Estimated by a model fitted to DFT

compound  symmetry  system  theory  remark  result
β-Si₃N₄  -  defect pair of an I substitutional on N and a Se substitutional on N (I_N–Se_N)  ML-HSE  -  association energy (positive = bound) for I_N⁰ + Se_N⁻¹ -> (I_N–Se_N)⁻¹ 0.51 eV
4H-SiC  P63mc  As on Si's site next to interstitial K  estimated HSE  -  association energy (positive = bound) for As_Si⁺¹ + Kᵢ⁺¹ -> (As_Si–Kᵢ)⁺² -0.44 eV
quartz (SiO₂)  No. 154  defect pair of a Ge substitutional on Si and a P substitutional on O (Ge_Si–P_O)  ML-predicted HSE  -  association energy (positive = bound) for Ge_Si⁰ + P_O⁺¹ -> (Ge_Si–P_O)⁺¹ 0.81 eV
Ge  -  defect pair of a B substitutional and a Zn substitutional (B_Ge–Zn_Ge)  estimated HSE  -  association energy (positive = bound) for B_Ge⁻¹ + Zn_Ge⁻² -> (B_Ge–Zn_Ge)⁻³ -0.6 eV
α-Al2O3  R-3c  Be on Al's site next to C on Al's site  ML-HSE  shallow levels aren't counted  (−2/−1) double acceptor level above the valence band 5.3 eV
GaN  -  defect pair of an interstitial Be atom and a native N interstitial (Beᵢ–Nᵢ)  surrogate HSE  shallow levels aren't counted  (+1/+2) double donor level above the valence band 0.95 eV
tetragonal SrTiO3  I4/mcm  Mo on Ti's site next to Sn on Sr's site  ML-estimated HSE  -  association energy (positive = bound) for neutral defects 0.03 eV
monoclinic HfO2  P21/c  interstitial Fe next to interstitial O  ML-estimated HSE  shallow levels aren't counted  (−1/0) acceptor level above the valence band 3.13 eV
InP  -  defect pair of a Ca substitutional on In and an interstitial Na atom (Ca_In–Naᵢ)  surrogate HSE  -  association energy (positive = bound) for EF at the VBM 0.43 eV
C  No. 227  defect pair of a Ga substitutional and an O substitutional (Ga_C–O_C)  ML-estimated HSE  shallow levels aren't counted  (−1/0) acceptor level above the valence band 3.05 eV
ZnSe  -  defect pair of a Br substitutional on Se and a Si substitutional on Zn (Br_Se–Si_Zn)  ML-estimated HSE  -  association energy (positive = bound) for Br_Se⁺¹ + Si_Zn⁺² -> (Br_Se–Si_Zn)⁺³ -1.02 eV
InGaZnO₄  No. 10  defect pair of a Li substitutional on Ga and a Sb substitutional on Ga (Li_Ga–Sb_Ga), ordered mixed crystal  ML-predicted HSE  shallow levels aren't counted  (+1/+2) double donor level below the conduction band 2.88 eV
bixbyite In₂O₃  No. 206  defect pair of a Ca substitutional on In and a Zn substitutional on In (Ca_In–Zn_In)  ML-predicted HSE  -  association energy (positive = bound) for Ca_In⁻¹ + Zn_In⁰ -> (Ca_In–Zn_In)⁻¹ 0.36 eV
ordered Hf₀.₅Zr₀.₅O₂  No. 7  defect pair of an Al substitutional on Hf and a Hf monovacancy (Al_Hf–V_Hf), ordered mixed crystal  surrogate HSE  shallow levels aren't counted  (−5/−3) transition level below the conduction band 3.38 eV
rutile (TiO₂)  -  defect pair of a Ga substitutional on Ti and a Sr substitutional on Ti (Ga_Ti–Sr_Ti)  ML-estimated HSE  -  association energy (positive = bound) for neutral defects 0.64 eV
α-quartz GeO2  P3121  Ga on O's site next to In on Ge's site  ML-HSE  -  association energy (positive = bound) for EF at the CBM -0.79 eV